Neural-network predictions (not first-principles results):

Q: What does ML-DFT (r2SCAN) give for Ru4 Ta1 Ti5 [P4/mmm]?
A: The bulk modulus is 212 GPa.